Machine-learning estimates, not calculations

* 4H-SiC, P on Si's site next to S on Si's site: surrogate HSE06 binding energy (positive if they attract) (P_Si(+1) + S_Si(0) → P_Si–S_Si(+1)) 0.47 eV
* α-Al2O3, W_Al-Na_i pair: ML-HSE06 (remark: shallow levels aren't counted) transition level above valence band (+1/0) 5.88 eV
* orthorhombic Si2N2O, Li_i interstitial beside a N vacancy: ML-estimated HSE06 (remark: shallow levels aren't counted) thermodynamic charge transition level (+2/+1) from the valence band 1.85 eV
* GaSb, mobile interstitial C [+2], zinc-blende: estimated r2SCAN energy barrier for diffusion (excluding formation) 0.76 eV
* rutile TiO2 [P42/mnm], Cl on O's site next to Te on O's site: ML-HSE06 binding energy (positive if they attract) (Cl_O(+1) + Te_O(0) → Cl_O–Te_O(+1)) 0.11 eV
* crystalline InGaZnO4, with Ga and Zn ordered in rows, nearest-neighbour configuration of a vacancy on the Zn sublattice and Ca at a site normally held by In: ML-HSE06 (remark: shallow levels aren't counted) transition level above valence band (+1/0) 0.69 eV
* silicon, nearest-neighbor pair of a Mn_i interstitial and a S atom occupying a Si site: estimated HSE06 Fermi-level-dependent binding energy at the conduction band's bottom 1.5 eV
* molybdenite (MoS2) [P63/mmc], Sc on Mo's site next to interstitial Li: ML-predicted HSE06 binding energy (positive if they attract) (Sc_Mo(-2) + Li_i(+1) → Sc_Mo–Li_i(-1)) 0.89 eV
* Hf0.5Zr0.5O2 in hafnia's polar orthorhombic form, with Hf and Zr in alternate (001) planes, lanthanum at a zirconium site next to lithium replacing a hafnium atom: estimated HSE06 binding energy (positive if they attract) (La_Zr(-1) + Li_Hf(-3) → La_Zr–Li_Hf(-4)) -0.16 eV
* cubic BN, Be_B-Mn_B pair: estimated HSE06 (remark: shallow levels aren't counted) transition level above valence band (+1/0) 1.4 eV
* C, interstitially diffusing As, q = -1, diamond-cubic: ML-r2SCAN migration barrier 4.53 eV
* wurtzite BeO, Y on the Be site paired with a Be vacancy carrying total charge -1: estimated r2SCAN migration barrier 3.12 eV
* zinc-blende AlAs, extra O atom between lattice sites directly beside N at a site normally held by As: estimated HSE06 binding energy of the pair in charge state 0 0.56 eV
* alpha-quartz SiO2 [P3221], Sb on Si's site next to interstitial Na: ML-predicted HSE06 (remark: shallow levels aren't counted) +2/+1 thermodynamic level (from VBM) 3.35 eV
* Co [P63/mmc], O(Co) diffusing via V(Co), hcp: estimated r2SCAN migration barrier 0.78 eV
* bixbyite Y2O3, B on Y's site next to Sr on Y's site: ML-HSE06 binding energy of the complex formed via B_Y(+1) + Sr_Y(-1) → B_Y–Sr_Y(0) 0.74 eV
* fluorite CaF2, interstitially diffusing Zr, q = +4: ML-estimated r2SCAN long-range migration barrier 2.99 eV
* wurtzite GaN [P63mc], single B atom replacing Ga paired with Nb occupying one Ga site at nearest-neighbour distance: ML-estimated HSE06 binding energy (positive if they attract) (B_Ga(0) + Nb_Ga(0) → B_Ga–Nb_Ga(0)) 0.3 eV
* ZnS, vacancy-mediated Ti_Zn (V_Zn partner), q = 0, zinc-blende: estimated HSE06 migration barrier 1.54 eV
* GaAs [F-43m], interstitial W [+1], zinc-blende: ML-predicted r2SCAN kinetic barrier to long-range diffusion 1 eV
* wurtzite AlN, single As atom replacing N immediately neighbouring N occupying one Al site: ML-predicted HSE06 (remark: shallow levels aren't counted) position of the 0/-1 level above the VBM 3.27 eV
* diamond-cubic Ge [Fd-3m], Bi occupying one Ge site with N occupying one Ge site as its nearest neighbour: estimated HSE06 Fermi-level-dependent binding energy at the conduction band's bottom 1.32 eV
* bixbyite In2O3 [Ia-3], complex of Cl replacing an O atom and substitutional Mo on the In sublattice: ML-estimated HSE06 binding energy (positive if they attract) (Cl_O(+1) + Mo_In(+3) → Cl_O–Mo_In(+4)) -1.34 eV
* β-Ga2O3 [C2/m], nearest-neighbor pair of silicon in place of one oxygen atom and aluminum on the gallium site: ML-HSE06 complex binding energy, Al_Ga(0) + Si_O(+4) → Al_Ga–Si_O(+4) 0.1 eV
* monoclinic ZrO2 [P21/c], interstitial Cu immediately neighbouring the H_i defect: estimated HSE06 (remark: shallow levels aren't counted) position of the +3/+2 level above the VBM 2.08 eV
* GeO2, 0 state of substitutional S on the O sublattice diffusing with a O vacancy, rutile: ML-HSE06 diffusion barrier 3.87 eV
* Ir, B_Ir–V_Ir pair, fcc: ML-r2SCAN migration barrier 1.63 eV
* HfO2, Te on interstitial sites in charge state 0, monoclinic: ML-r2SCAN migration barrier 1.84 eV
* beta-Si3N4, Fe_Si-V_N complex: estimated HSE06 energy released by the reaction Fe_Si(+1) + v_N(+1) → Fe_Si–v_N(+2) 2.32 eV
* tetragonal SrTiO3, Sb on Ti's site next to Zn on Sr's site: surrogate HSE06 defect-pair binding energy for Sb_Ti(+1) + Zn_Sr(0) → Sb_Ti–Zn_Sr(+1) 0.07 eV
* wurtzite ZnO, O vacancy paired with a C atom at an interstitial site: surrogate HSE06 binding energy (positive if they attract) (between neutral defects) 1.08 eV
* rock-salt MgO, Sc on the Mg site paired with a Mn_i interstitial: surrogate HSE06 (remark: shallow levels aren't counted) transition level below conduction band (+5/+4) 6.09 eV